# Machine-learning estimates for real and hypothetical materials

| Crystal | Space group | Case | Theory | EA [eV] |
|---|---|---|---|---|
| PbZn$_{2}$(AsO$_{4}$)$_{2}$(OH)$_{2}$ | C2/m | (201) slab, from the bulk band edges | ML-r2SCAN+U | 5.50 |